Machine-learning estimates, not calculations

1. cubic LiCl (100)/cubic CdS (110) interface: ML-r2SCAN+rVV10 work of separation 0.25 J/m²
2. cubic TmTl (110)/tetragonal Ba3SiO5 (110) interface: ML-r2SCAN+rVV10 (remark: this method failed a lab check: work of separation) work of separation 1.63 J/m²
3. orthorhombic CrB (010)/cubic MgS (100) interface: ML-r2SCAN+rVV10 (remark: this method failed a lab check: work of separation) work of separation 1.44 J/m²
4. cubic Au (111)/hexagonal NiAs (10-10) interface: ML-r2SCAN+rVV10 work of separation 1.58 J/m²
5. hexagonal AuSn (0001)/cubic Nb3Au (100) interface: ML-r2SCAN+rVV10 work of separation 3.37 J/m²
6. Fm-3m ThP(100) on P4mm BaTiO3(100): ML-r2SCAN+rVV10 (remark: this method failed a lab check: work of separation) work of separation 2.82 J/m²
7. P4/mmm FePd(101) on Pm-3m LaPd3(110): ML-r2SCAN+rVV10 work of separation 2.97 J/m²
8. Fd-3m ZrMo2(110) on R-3m KPrO2(10-14): ML-r2SCAN+rVV10 (remark: this method failed a lab check: work of separation) work of separation 1.23 J/m²
9. rhombohedral Bi2Te3 (0001)/rhombohedral Ca2PI (0001) interface: ML-r2SCAN+rVV10 work of separation 0.16 J/m²
10. tetragonal TaAs (103)/orthorhombic CrB4 (100) interface: ML-r2SCAN+rVV10 work of separation 3.33 J/m²
11. Pd (111) on an AlN (10−10) (wurtzite type) substrate: ML-r2SCAN+rVV10 (remark: this method failed its lab check) work of separation 2.7 J/m²
12. orthorhombic BaZnF4 (010)/orthorhombic ScAlN2 (010) [wurtzite (10-10)] interface: ML-r2SCAN+rVV10 work of separation 1.12 J/m²
13. trigonal Ta2N (0001)/hexagonal Ti2GaN (0001) interface: ML-r2SCAN+rVV10 work of separation 6.79 J/m²
14. monoclinic TaSb2 (20-1)/cubic NdSb (100) interface: ML-r2SCAN+rVV10 work of separation 1.02 J/m²
15. cubic RuAl (100)/hexagonal YB2 (10-11) interface: ML-r2SCAN+rVV10 work of separation 4.95 J/m²
16. orthorhombic TiGe2 (001)/rhombohedral CdCl2 (0001) interface: ML-r2SCAN+rVV10 (remark: this method failed a lab check: work of separation) work of separation 0.35 J/m²